Within ML-r2SCAN meta-GGA, MgZr2Ti6Te10 (space group P-3m1) is found to have an elastic tensor component C$_{33}$ of 112 GPa.
Within ML-r2SCAN meta-GGA, TiV$_{4}$Os$_{5}$ (space group No. 123) is found to have an elastic tensor component C$_{33}$ of 444 GPa.
Within ML-r2SCAN meta-GGA, YMgPd$_{2}$In$_{4}$ (space group No. 38) is found to have an elastic tensor component C$_{33}$ of 125 GPa.
LaAu2In (space group P63/mmc) was studied in ML-r2SCAN meta-GGA, where its elastic tensor component C$_{33}$ equals 115 GPa.
Nb$_{2}$Ni$_{3}$S$_{8}$ (space group No. 55) was studied in ML-r2SCAN meta-GGA, where its elastic tensor component C$_{33}$ equals 174 GPa.
Within ML-r2SCAN meta-GGA, LaYCo$_{5}$Ge$_{2}$ (space group No. 123) is found to have an elastic tensor component C$_{33}$ of 135 GPa.
Within ML-r2SCAN meta-GGA, NbW3 (space group Immm) is found to have an elastic tensor component C$_{33}$ of 462 GPa.
TaTi$_{2}$S$_{5}$ (space group No. 160) was studied in ML-r2SCAN+rVV10, where its elastic tensor component C$_{33}$ equals 55 GPa.
Within ML-r2SCAN meta-GGA, TiCuGaAl (space group No. 47) is found to have an elastic tensor component C$_{33}$ of 218 GPa.
Within ML-r2SCAN+rVV10, C$_{14}$H$_{10}$N$_{2}$O$_{4}$PtSe$_{4}$ (space group No. 149) is found to have an elastic tensor component C$_{33}$ of 29 GPa.
Within ML-r2SCAN meta-GGA, CaRuGeO (space group No. 47) is found to have an elastic tensor component C$_{33}$ of 173 GPa.
Within ML-r2SCAN meta-GGA, Sc2NbGa3 (space group Cmmm) is found to have an elastic tensor component C$_{33}$ of 160 GPa.
Within ML-r2SCAN meta-GGA, Mn$_{2}$Pt$_{8}$S (space group No. 123) is found to have an elastic tensor component C$_{33}$ of 298 GPa.
HgFePF (space group No. 129) was studied in ML-r2SCAN meta-GGA, where its elastic tensor component C$_{33}$ equals 58 GPa.
Within ML-r2SCAN meta-GGA, FePd$_{4}$PtB (space group No. 187) is found to have an elastic tensor component C$_{33}$ of 301 GPa.
SrAu$_{2}$GeNb (space group No. 129) was studied in ML-r2SCAN meta-GGA, where its elastic tensor component C$_{33}$ equals 132 GPa.
Within ML-r2SCAN meta-GGA, LaZnAgPtAu (space group No. 44) is found to have an elastic tensor component C$_{33}$ of 134 GPa.
Mg$_{2}$Sc (space group No. 139) was studied in ML-r2SCAN meta-GGA, where its elastic tensor component C$_{33}$ equals 58 GPa.
BaCu$_{2}$ZnGa (space group No. 44) was studied in ML-r2SCAN meta-GGA, where its elastic tensor component C$_{33}$ equals 71 GPa.
Within ML-r2SCAN meta-GGA, CaV2Ir3Pt3 (space group R3m) is found to have an elastic tensor component C$_{33}$ of 321 GPa.
TaRhIrZn (space group No. 119) was studied in ML-r2SCAN meta-GGA, where its elastic tensor component C$_{33}$ equals 364 GPa.
Within ML-r2SCAN meta-GGA, UO3 (space group Pnma) is found to have an elastic tensor component C$_{33}$ of 163 GPa.
Zn2Ni2Pd3PtAu6 (space group P-3m1) was studied in ML-r2SCAN meta-GGA, where its elastic tensor component C$_{33}$ equals 237 GPa.
SrCrTi(AsO$_{4}$)$_{3}$ (space group No. 161) was studied in ML-r2SCAN+U, where its elastic tensor component C$_{33}$ equals 176 GPa.
Within ML-r2SCAN meta-GGA, Zn$_{2}$Al$_{13}$ (space group No. 2) is found to have an elastic tensor component C$_{33}$ of 141 GPa.
Ni10GeSe3 (space group P-3m1) was studied in ML-r2SCAN meta-GGA, where its elastic tensor component C$_{33}$ equals 132 GPa.
Y$_{6}$PS$_{5}$ (space group No. 12) was studied in ML-r2SCAN meta-GGA, where its elastic tensor component C$_{33}$ equals 140 GPa.
Er$_{6}$Ga$_{4}$IrO$_{6}$ (space group No. 14) was studied in ML-r2SCAN meta-GGA, where its elastic tensor component C$_{33}$ equals 204 GPa.
Within ML-r2SCAN+rVV10, ZrNCl (space group Pm) is found to have an elastic tensor component C$_{33}$ of 50 GPa.
Cs2TiF6 (space group P-3m1) was studied in ML-r2SCAN meta-GGA, where its elastic tensor component C$_{33}$ equals 46 GPa.
AlV$_{10}$Cr$_{15}$Pt$_{6}$ (space group No. 10) was studied in ML-r2SCAN meta-GGA, where its elastic tensor component C$_{33}$ equals 273 GPa.
Within ML-r2SCAN meta-GGA, Zr$_{6}$FeSn$_{2}$ (space group No. 189) is found to have an elastic tensor component C$_{33}$ of 136 GPa.